Estimates, from a fitted model

ML-estimated bulk modulus K [GPa]
LiAl₄ZnIn₂As₇ = 63
ZrBPt₃ = 221
TiGaSn = 94
C2SiZr3 = 174
Cs₄Si₂₄ = 78
Se0.01Ni3.03Al0.88Ta0.08 = 182
SrRh = 55
BaNa₂Ga₂H₁₀ = 18.6
CaTeH₄O₆ = 56
Ca2Rh0.8Sc0.2NbO6 = 163
O₆RuSi₂ = 69
Nb₂ZnS₆ = 44.9
La₅Ti₄.₇₅Co₀.₂₅O₁₇.₀₅ = 157
K₂Ba(CO₃)₂ = 37.5
Co₂TeO₄ (Fd3̄m, cubic) = 102
Ba₄Sb₂MoO₁₂ = 89